Values estimated by a neural network for possibly hypothetical materials

We ran ML-r2SCAN on ammonium tetraborohydridoaluminate (space group Fddd, #70) and found that its low-frequency dielectric constant is 4.39.

When yttrium zinc carbide (YZnC) (space group C2/m, #12) is calculated with ML-PBEsol, the intrinsic resistivity at 300 K is 35.5 μΩ-cm.

We ran ML-r²SCAN+rVV10 on In(101) on Ti-ended TiB<sub>2</sub>(0001) (remark: this method failed a lab check) and found that its interfacial cleavage energy is 3.25 J/m^2.

We ran ML-HSE06 with spin–orbit coupling on the interface of In<sub>0.4375</sub>Al<sub>0.5625</sub>As<sub>0.625</sub>Sb<sub>0.375</sub> with AlSb, strained to GaSb (001) (remark: this method failed a lab check) and found that its conduction band discontinuity ΔE<sub>c</sub> (positive if higher in the second layer) is 0.56 eV.

When a (30-32)-oriented surface of intermetallic Sc<sub>6</sub>CrBi<sub>2</sub> (space group P-62m, #189) is calculated with ML-r²SCAN+rVV10, the electron work function is 3.37 eV.

When amorphous Sb56Ti44 oxynitride with 40% N is calculated with ML-r2SCAN (remark: a learned potential made the glass), the formation energy E<sub>f</sub> is -1.52 eV per atom.

We ran ML-HSE06 on cesium calcium tantalum oxide (Cs<sub>3</sub>Ca<sub>2</sub>TaO<sub>6</sub>) (space group C2/m, #12) and found that its estimated energy band gap is 4.40 eV.

We ran ML-HSE06 with spin–orbit coupling on the interface of Ge<sub>0.9375</sub>Sn<sub>0.0625</sub> with Al<sub>0.9375</sub>Ga<sub>0.0625</sub>As, strained to Si<sub>0.25</sub>Ge<sub>0.75</sub> (001) (remark: this method failed a lab check) and found that its conduction band discontinuity ΔE<sub>c</sub> (positive if higher in the second layer) is -0.01 eV.